# Output of a DFT surrogate (not first-principles results)

With ML-r²SCAN, we obtain for Sc₂Al₄In₆Pd₃Pt₄ [#160] an enthalpy of formation of -0.8 eV/atom.
With ML-r²SCAN+rVV10, we obtain for C10F14N2O3 [P-1] a predicted bandgap energy of 3.1 eV.
With ML-r²SCAN, we obtain for TiGa₂B₂Pb₄O₁₂ [#114] a predicted bandgap energy of 3.0 eV.
Calculations on amorphous 37ZnO·36SiO₂·27TiO₂ with ML-r²SCAN (remark: a learned potential made the glass) yield a static k value of 11.
Calculations on Ti₃Sn₂W₄O₁₈ [#2] with ML-r²SCAN+rVV10 yield an enthalpy of formation of -2.5 eV/atom.
Calculations on Tl₂ZnMoO₂F₆ [#2] with ML-r²SCAN yield a shear modulus of 14 GPa.
With ML-r²SCAN, we obtain for a Pr₃ErO₆(101̄4) slab [#148] (remark: 4f levels left out) an ionization potential (IP) of 4.4 eV.
With ML-HSE06 with spin–orbit coupling, we obtain for Al0.1875Ga0.8125P/Al0.5Ga0.5P on In0.3125Ga0.6875P(001) (remark: this method failed a lab check) a barrier height for electrons going from Al₀.₁₈₇₅Ga₀.₈₁₂₅P to Al₀.₅Ga₀.₅P of -0.1 eV.